Formula; Space group; System; Theory; Remark; Result
Ti3N(011) surface; Pnma; -; ML-r²SCAN; -; specific surface energy 2.4 J/m2
Ba0.5Pb0.5Hf0.75Ti0.25O3/LaAl0.5Sc0.5O3 on SrSnO3(001); -; -; an ML model of a dielectric-dependent hybrid + SOC; this method failed a lab check; E_c(LaAl0.5Sc0.5O3) - E_c(Ba0.5Pb0.5Hf0.75Ti0.25O3) 1.9 eV
MgGa2 on c-BN(110); -; -; ML-r2SCAN with HSE06 band edges; this method failed a lab check; barrier height Φ_Bn 2.3 eV
PtSn2/AlSb(001); -; -; ML-r2SCAN with HSE06 band edges; this method failed a lab check; barrier height Φ_Bn 1.0 eV
Na2CuO2; P4/mmm; interstitial Na; ML-HSE06; further charges may be stable; (0/+1) level relative to the valence band maximum 2.2 eV
CuK2Rb3Sb2; R-3m; -; ML-HSE06; -; high-frequency relative permittivity 5.6
Fddd RuAl2(101) on Fm-3m HfO2(111); -; -; ML-r2SCAN+rVV10 with HSE06 band edges; -; E_v(RuAl2) - E_v(HfO2) 4.2 eV
amorphous As18Ge13S69; -; -; ML-r2SCAN with HSE06's shift; "a learned potential made the glass; this method failed a lab check"; predicted E_Tauc 2.4 eV
Fe7Ge2; P-62m; neutral Fe vacancy, Fe-rich regime; ML-r²SCAN; -; E_f 0.9 eV
CdLi2SiSe2S2; C2; -; ML-HSE06 with spin-orbit coupling where it matters, averaged at 300 K, over all directions; -; ⟨m_h*⟩ (HSE06) 1.1 m_e
amorphous La75Ca18B7 oxide; -; -; ML-r2SCAN+rVV10; a learned potential made the glass; energy of formation ΔE_f -3.5 eV/atom
Ge5Si; C2221; -; ML-r2SCANh; -; predicted E_gap 1.1 eV
a-Ta0.7La0.3O2.2 in contact with 4H-SiC; -; -; ML-r2SCAN with hybrid band edges; "a learned potential made the glass; this method failed a lab check"; conduction-band offset ΔE_c (barrier for electrons) 0.4 eV
AsS2; P21; Fe-for-As substitution; an ML model of the study of a defect (r2SCAN+rVV10, against HSE06's band edges); further charges may be stable; defect formation energy at mid-gap under the most favorable growth conditions 1.6 eV
La2TeO6; P2/c; (011) surface, from the bulk band edges; ML-HSE06; -; valence band maximum below the vacuum level 7.0 eV
Sn4Pr; I4/mmm; -; ML-r²SCAN; without LO-TO splitting; highest-frequency Γ mode without LO–TO splitting 155 cm⁻¹
Co3Pt on amorphous HfO2; -; -; ML-r²SCAN; "a learned potential made the glass; this method failed a lab check"; effective workfunction Φ_eff 4.5 eV
AlSr2SbO6; I4/m; -; ML-HSE06; -; predicted E_gap 4.2 eV
KCdAl3As4; P-31m; -; ML-r²SCAN; -; high-frequency dielectric constant ε_∞ (r2SCAN) 8
Ca2AlZr4As; P-3m1; -; ML-r²SCAN; -; plasma energy 2.5 eV
UAlBaO5; C2/c; native O interstitial; ML-r2SCAN with HSE06 band edges; further charges may be stable; (0/+1) level relative to the valence band maximum 1.0 eV
1L-Bi2Se3 on a Pd(111) electrode; -; -; ML-r2SCAN+rVV10; -; rigid work of separation 1.6 J/m2
BaZr2CN2; P-3m1; (10-10) surface; ML-r²SCAN; -; work function φ 2.1 eV
amorphous Sr48La26Si26 oxide; -; -; ML-r²SCAN; a learned potential made the glass; per-atom formation energy -3.3 eV/atom
MgB2C2(010) surface; Pnnm; from the bulk band edges; ML-HSE06; -; valence band maximum below the vacuum level 2.5 eV
hafnium titanate; Pnc2; -; ML-HSE06 with spin-orbit coupling where it matters, averaged at 300 K, over all directions; -; ⟨m_h*⟩ (HSE06) 2.7 m_e
Tm3Mg4; I4/mmm; -; ML-r²SCAN; -; bulk elastic modulus 44 GPa
1L-WSe2 on a HfTe2 electrode; -; -; ML-r2SCAN+rVV10 with HSE06 band edges; this method failed a lab check; barrier height Φ_Bn 1.3 eV
Ba3Fe2O5; Immm; (011) surface, from the bulk band edges; ML-r2SCAN+U; -; valence band maximum below the vacuum level 2.8 eV
Ta5N3; Cmc21; (221) surface; ML-r²SCAN; -; work function φ 4.0 eV
Au3Ru3NiCo2; P-1; -; ML-r²SCAN; -; bulk elastic modulus 189 GPa
Ac3Ru2O10; C2/m; -; ML-r²SCAN; -; bulk elastic modulus 128 GPa